Machine-learning estimates, not calculations

With ML-estimated r2SCAN+rVV10, we obtain for Co2B(101) [I4/mcm] on YbPd(110) [Pm-3m] a work of separation per unit area of 2.87 J/m^2.